Rough figures, taken from calculations and perturbed at random

According to approximate hybrid DFT (HSE06), a zirconium substitutional on hafnium paired with the oxygen vacancy in m-hafnium dioxide has a transition level above valence band (0/-1) of 5.11 eV.
According to approximate hybrid DFT (HSE06), a hafnium substitutional on aluminum paired with the aluminum vacancy in aluminium nitride has a transition level above valence band (+2/+1) of 0.15 eV.
At the approximate hybrid DFT (HSE06) level, a phosphorus substitutional on silicon paired with a hydrogen interstitial defect in α-quartz silicon(IV) oxide (space group P3221, no. 154) (remark: P_Si–H_i(+2) is lower with its parts further apart) shows a transition level above valence band (+2/0) of 3.57 eV.
According to approximate hybrid DFT (HSE06), a fluorine substitutional on oxygen paired with a native oxygen interstitial in alpha-aluminium oxide (remark: the host may rearrange around F_O–O_i(+1); F_O–O_i(-1) has rearranged away from the named sites) has a transition level above valence band (+1/-1) of 3.05 eV.
At the approximate hybrid DFT (HSE06) level, a beryllium substitutional on silicon paired with an oxygen interstitial defect in 4H-carborundum (remark: Be_Si–O_i can rearrange into a lower defect) shows a transition level above valence band (0/-1) of 1.05 eV.
According to approximate hybrid DFT (HSE06), As on N's site next to P on N's site in wurtzite GaN (space group P63mc) has a transition level above valence band (+2/+1) of 1.7 eV.
At the approximate hybrid DFT (HSE06) level, W on Hf's site next to interstitial O in HfZrO4 (space group Pc) (an ordered alloy) shows a transition level above valence band (0/-1) of 3.43 eV.
According to approximate hybrid DFT (HSE06), a nitrogen substitutional on oxygen paired with a fluorine interstitial defect in baddeleyite (zirconium oxide) (remark: N_O–F_i(+3) can rearrange into a lower defect; the host may rearrange around N_O–F_i(+3); N_O–F_i(0) can rearrange into a lower defect; N_O–F_i can rearrange into a lower defect) has a transition level above valence band (+3/0) of 0.9 eV.